ML-r2SCAN+rVV10 gives C₁₀H₁₀MgCl₂N₂S₂ in C2/c, monoclinic a m_h* of 7 m_e. ML-r2SCAN+rVV10 gives barium hexathiohypodiphosphate in P-1, triclinic a m_h* of 1.8 m_e. ML-r²SCAN gives YInS₂ in R3m, rhombohedral a m_h* of 0.4 m_e. ML-r2SCAN+U gives Tl4Ni3PdO14 in R-3m a m_h* of 2.6 m_e. ML-r²SCAN predicts that BaCuZnF₇ in P2₁/c, monoclinic has a m_h* of 19 m_e. ML-r2SCAN+rVV10 gives BaZnTi₂N₄ in Ama2, orthorhombic a m_h* of 1.5 m_e. ML-r2SCAN+rVV10 gives C₁₇H₁₄BrN₃S in P-1, triclinic a m_h* of 9 m_e. ML-r2SCAN+U gives SrRu2(SeO3)4 in P3 a m_h* of 8 m_e. ML-r2SCAN+U gives Cs₃KFe₂O₈ in P-3m1, trigonal a m_h* of 14 m_e. ML-r2SCAN+rVV10 gives K2Rb2Si2Se6S in Cc a m_h* of 4 m_e. ML-r2SCAN+rVV10 predicts that Cs₂Rb₁₈GeI₁₅Cl₄ in P2₁2₁2₁, orthorhombic has a m_h* of 13 m_e. ML-r2SCAN+U gives LaMg₈BiO₁₁ in Pmn2₁, orthorhombic a m_h* of 1.2 m_e.